# A fitted model's guesses for known or invented materials

According to ML-r²SCAN+rVV10 and r²SCAN, monoclinic KPrSiSe4 (P21, no. 4) has an e⁻ polaron eff. mass of 1.96 m_e.
According to ML-r²SCAN, tetragonal SrSnP2 (I-42d, no. 122) has an e⁻ polaron eff. mass of 0.403 m_e.
At the ML-r²SCAN+rVV10 and r²SCAN level, tetragonal Ca2OSe (P4/nmm, no. 129) shows an e⁻ polaron eff. mass of 0.65 m_e.
According to ML-r²SCAN, monoclinic YCrO4F (C2/m, no. 12) has an e⁻ polaron eff. mass of 6.9 m_e.
At the ML-r²SCAN level, Ba3SrLa2Sb2O12 (R3) shows an e⁻ polaron eff. mass of 0.88 m_e.
According to ML-r²SCAN, monoclinic Nd5As2O10Br (C2/m, no. 12) has an e⁻ polaron eff. mass of 1.75 m_e.
At the ML-r²SCAN level, tetragonal LiGaAl4S8 (P-42m, no. 111) shows an e⁻ polaron eff. mass of 0.65 m_e.
At the ML-r²SCAN level, tetragonal La2AgCuO2Te2 (P-4m2, no. 115) shows an e⁻ polaron eff. mass of 1.40 m_e.